Output of a DFT surrogate for possibly hypothetical materials (not calculations)

ML-r²SCAN gives KNa7Dy8Ti16O48 (No. 31) an electron band mass of 1.75 mₑ.
ML-r2SCAN+rVV10 predicts that RbInAl2I8 (No. 30) has an electron band mass of 1.35 mₑ.
ML-r²SCAN predicts that Al2VO4 (C2/m) has an electron band mass of 0.49 mₑ.
ML-r2SCAN+rVV10 predicts that Cs2PdSe16 (P-4b2) has an electron band mass of 1.07 mₑ.
ML-r2SCAN+rVV10 gives TlInPoSe (Cc) an electron band mass of 0.189 mₑ.
ML-r2SCAN+U predicts that CsNb3VCl11 (No. 62) has an electron band mass of 19.8 mₑ.
ML-r2SCAN+rVV10 gives K2CaMg2Se3S (No. 57) an electron band mass of 0.31 mₑ.
ML-r2SCAN+U predicts that ErCuO2 (No. 8) has an electron band mass of 0.67 mₑ.
ML-r2SCAN+rVV10 gives Ge15H12Cl2N2O2 (P-1) an electron band mass of 1.03 mₑ.
ML-r2SCAN+rVV10 gives SnKGaTe4 (No. 82) an electron band mass of 0.50 mₑ.
ML-r²SCAN gives SrCdO2 (R-3m) an electron band mass of 0.31 mₑ.
ML-r2SCAN+rVV10 gives CsLuSiS4 (No. 19) an electron band mass of 1.53 mₑ.
ML-r²SCAN predicts that Lu2Cu2O2SeTe (No. 4) has an electron band mass of 0.45 mₑ.
ML-r²SCAN gives Ca2TmAl3Hg2O10 (Pca21) an electron band mass of 0.48 mₑ.
ML-r2SCAN+rVV10 gives P14H20ClN (No. 4) an electron band mass of 3.4 mₑ.
ML-r2SCAN+U gives Mg5CoO6 (No. 12) an electron band mass of 29 mₑ.
ML-r²SCAN predicts that Ba7SrW8N16O8 (No. 26) has an electron band mass of 0.79 mₑ.
ML-r²SCAN gives Ba4Ga6O12Te (No. 217) an electron band mass of 0.34 mₑ.
ML-r2SCAN+rVV10 predicts that Na5BaTaP4 (Cc) has an electron band mass of 1.23 mₑ.
ML-r2SCAN+rVV10 gives C10H10BCl3CuBr4N2S2 (No. 2) an electron band mass of 17.8 mₑ.
ML-r²SCAN predicts that CdPdF6 (No. 227) has an electron band mass of 1.81 mₑ.
ML-r²SCAN predicts that Ba8Bi15NbO48 (No. 147) has an electron band mass of 0.57 mₑ.
ML-r2SCAN+rVV10 predicts that NH2SeF5 (No. 4) has an electron band mass of 1.33 mₑ.
ML-r²SCAN predicts that barium orthosilicate (Ba2SiO4) (No. 55) has an electron band mass of 0.56 mₑ.